Rough figures, taken from calculations and perturbed at random.

Using approximate HSE06 + SOC, we find that the valence band offset (first layer relative to the second layer) for the Ga0.625Al0.375As/In0.0625Ga0.9375As0.875P0.125 interface (substrate: AlAs(001)) is -0.2 eV.
In approximate HSE06 + SOC, the valence band offset (first layer relative to the second layer) associated with the In0.75Al0.25As0.9375P0.0625/Al0.5625In0.4375As interface (substrate: InP(001)) is about 0.25 eV.
For the Ga0.1875In0.8125As/Ga0.8125Al0.1875Sb interface (substrate: InAs(001)), the valence band offset (first layer relative to the second layer) at the approximate HSE06 + SOC level of theory is -0.23 eV.
Approximate dielectric-dependent hybrid + SOC puts the valence band offset (first layer relative to the second layer) for the LaGaO3/BaTiO3 interface (substrate: SrTiO3(001)) at -0.56 eV.
If you need the valence band offset (first layer relative to the second layer) for the GaAs/In0.4375Al0.5Ga0.0625P interface (substrate: GaAs(001)), approximate HSE06 + SOC gives about 0.65 eV.
Method: approximate HSE06 + SOC; property: valence band offset (first layer relative to the second layer); structure: the AlSb0.9375As0.0625/GaSb0.9375As0.0625 interface (substrate: GaSb(110)); value: -0.4 eV.
We consider the InAs/Al0.3125In0.6875As interface (substrate: InP(001)), for which the approximate HSE06 + SOC valence band offset (first layer relative to the second layer) is 0.37 eV.
With approximate HSE06 + SOC, the valence band offset (first layer relative to the second layer) for the AlSb/GaSb interface (substrate: AlSb(001)) is about -0.4 eV.
